* Cd4RhS (C2/m): ML-r2SCAN+rVV10 average interband contribution to Im(ε) in the 800–2500 nm range 13
* KMoF6 (Immm): ML-r2SCAN+U shifted to the HSE06 gap direct-transition absorption onset at α = 10 × 10⁴ cm⁻¹ 6.2 eV
* Sr(111) deposited on B-terminated MgB2(0001) (aluminium diboride type): ML-r2SCAN+rVV10 interface distance d_int 2.1 angstrom
* Mn2PdCd (Pm): ML-r2SCAN V/N 16 Å^3/atom
* a-Te-Ti-O (cation ratio Te:Ti = 58:42): ML-r2SCAN with HSE06's shift (remark: a learned potential made the glass; this method failed a lab check) refractive index (633 nm) 2.25
* Si2H10Nb2Sr2O4 (C2/c): ML-r2SCAN+rVV10 F_vib including zero-point energy at 200 K 138 meV per atom
* TbPd2Rh2 (I4/mmm): ML-r2SCAN reflectance at 550 nm 61 %
* Ca6Be2O (P2_1/c): ML-r2SCAN bulk resistivity × electron mean free path 30 ×10⁻¹⁶ Ω m²
* Ru4W2O13 (Cm): ML-r2SCAN+U minimum plasma energy ħω_p 0.4 eV
* RbCrZrTe3 (C2/m): ML-r2SCAN estimated band gap with SOC 0.0 eV
* SrNi4Ti2 (I4/mmm): ML-r2SCAN electronic density of states N(E_F) with SO coupling 0.7 per eV per atom
* Na2TeF6 (R-3): ML-r2SCAN + SOC r2SCAN+SOC band gap 4.5 eV
* CdSe2 (Pa-3), (210) face, from the bulk band edges: ML-r2SCAN+rVV10 EA 4.2 eV
* Rb3ReSb2F20 (P21): ML-r2SCAN + SOC conduction band spin splitting parameter α_c 0.070 eV Å
* SbPt2SnGe (Pm): ML-r2SCAN interband contribution to ε_2 at 3 eV 15
* C30H36N2O2 (P-1): ML-r2SCAN+rVV10 shifted to the HSE06 gap direct-transition absorption onset at α = 10 × 10⁴ cm⁻¹ 3.3 eV